Surrogate-model predictions

{"formula": "rutile GeO2", "sg": "P42/mnm", "case": "interstitial Li next to interstitial N", "xc": "ML-HSE06", "binding energy (positive if they attract) (between neutral defects) [eV]": 2.35}